Approximate values from a learned model for materials that may not exist (not calculations).

| compound | space group | case | functional | remark | result |
|---|---|---|---|---|---|
| tetragonal Hf₃O₈Si | I4̄2m, tetragonal | substitutional N impurity at the O site (N_{O}) | ML-HSE | further charges may be stable | (0/-) acceptor level above the valence band 1.9 eV |
| amorphous Si73Sc21La6 oxide | - | - | ML-r²SCAN | a learned potential made the glass | predicted bandgap energy with band tails included 4.4 eV |
| hexagonal Mg | P6₃/mmc, hexagonal | isolated Rh solute atom | ML-r²SCAN | - | solution energy referenced to the solute's elemental chemical potential -0.9 eV |
| cubic LaS(100)/cubic ScPt₃(100) interface | - | - | ML-r²SCAN+rVV10 | this method failed a lab check | work of separation per unit area 2.9 J m-2 |
| amorphous Sn64Ge16Al10Zn10 oxide | - | - | ML-r²SCAN+rVV10 | a learned potential made the glass | per-atom formation energy -1.8 eV/atom |
| HfBa2Pd5Pt4 | I4/mmm | - | ML-r²SCAN | - | predicted energy gap 0.0 eV |
| cubic Ba₂MgWO₆(110) with a cubic BaTe(100) overlayer | - | - | ML-r²SCAN+rVV10 with HSE06 band edges | - | valence-band offset (BaTe minus Ba₂MgWO₆) 2.6 eV |
| Mg2TaN3 | Cmc21 | - | ML-r²SCAN | - | electron band mass 1.0 m₀ |
| a-Ta-Bi-Ga-Mg-O (cation ratio Ta:Bi:Ga:Mg = 44:32:12:12) | - | - | ML-r²SCAN+rVV10 | a learned potential made the glass | per-atom formation energy -2.5 eV/atom |
| orthorhombic GeTe₂Ti₂ (010) surface | Pnma, orthorhombic | - | ML-r²SCAN+D4 | - | surface energy γ 0.3 J m-2 |
| monoclinic GeS₂Sr | P2₁/c, monoclinic | - | ML-HSE | - | electronic contribution to the dielectric constant 6.0 |
| orthorhombic Cu₂NbRbTe₄ | Ama2, orthorhombic | substitutional O impurity at the Te site (O_{Te}), at the chemical potential limit most favorable to the defect | ML-r²SCAN+rVV10 with HSE06 band edges | further charges may be stable | formation energy with the Fermi level at midgap 1.1 eV |
| InAs0.125P0.875/GaAs0.3125P0.6875 on GaAs0.5P0.5(001) | - | - | ML-HSE06+SOC | this method failed a lab check | valence-band offset (InAs₀.₁₂₅P₀.₈₇₅ minus GaAs₀.₃₁₂₅P₀.₆₈₇₅) 0.2 eV |
| tetragonal Zr₂Ni(110)/triclinic CaGe₂O₅(101̄) interface | - | - | ML-r²SCAN+rVV10 | this method failed a lab check | work of separation per unit area 4.5 J m-2 |
| AcSb2CIN4 | P1 | - | ML-G0W0 with spin-orbit coupling | - | predicted energy gap 2.3 eV |
| orthorhombic CoPV | Pnma, orthorhombic | - | ML-r²SCAN, quasi-harmonic to first order | - | r²SCAN orientation-averaged coefficient of linear thermal expansion at 300 K 8 ppm/°C |
| orthorhombic HfMg₂ (110) surface | Cmmm, orthorhombic | - | ML-GGA-PBEsol | - | work function 3.7 eV |
| Hg impurity in Mo at T = 900 K | - | - | ML-r²SCAN | - | ΔG_seg (bulk → GB) -1.2 eV |
| SrₓPb₁₋ₓTiO₃ (x = 0.5)/Ca₀.₅Pb₀.₅Sn₀.₅Ti₀.₅O₃, (001) orientation, at the in-plane lattice constant of SrTiO₃ | - | - | an ML model of a dielectric-dependent hybrid+SOC | this method failed a lab check | valence-band offset (Sr₀.₅Pb₀.₅TiO₃ minus Ca₀.₅Pb₀.₅Sn₀.₅Ti₀.₅O₃) 0.0 eV |
| trigonal Co₄Si | P3₁12, trigonal | - | ML-r²SCAN | - | predicted energy gap 0.0 eV |
| β-Ga₂O₃(001) contacted by RhSi | - | - | ML-r²SCAN with HSE06 band edges | this method failed a lab check | n-SBH 0.5 eV |
| Ga4Al10O17 | R-3m | - | ML-r²SCAN | - | predicted energy gap 1.9 eV |
| cubic NbOsSb (110) surface | F4̄3m, cubic | from the bulk band edges | ML-HSE | - | IP 4.5 eV |
| monoclinic F₇LaPt | P2₁/c, monoclinic | - | ML-HSE | - | predicted energy gap 4.8 eV |
| monoclinic O₅Ta₂ (110) surface | C2/c, monoclinic | from the bulk band edges | ML-HSE | - | IP 7.7 eV |
| RhAsSe | P213 | (100) surface, from the bulk band edges | ML-r²SCAN | - | IP 5.6 eV |
| hexagonal Co₄SeSn₉ | P6₃/mmc, hexagonal | migration of the Se interstitial, path: the easiest | ML-r²SCAN on a learned potential's paths | - | migration barrier 0.9 eV |
| monoclinic Ba₂O₁₀SiSn₃ | P2₁, monoclinic | - | ML-r²SCAN | - | ε_∞ (r2SCAN) 3.5 |
| Sr2SiSe4 | P42/mnm | neutral Se vacancy, Se-rich | ML-r²SCAN | - | defect formation energy 2.6 eV |
| monoclinic Ba₂C₂NaZr₂ (201̄) surface | P2₁/m, monoclinic | - | ML-r²SCAN | - | work function 2.6 eV |
| pseudobrookite Fe₂O₅Ti (011) surface | - | - | an ML model of the study of adsorption in HSE06 (starting from r²SCAN's structures) | - | hybrid-DFT (HSE06) adsorption energy for *H 0.1 eV |
| crystalline Re₃W/HfO₂, with 7 interfacial O atoms per nm² | - | - | ML-r²SCAN | a learned potential made the glass | work of adhesion W_ad for rigid separation 2.2 J m-2 |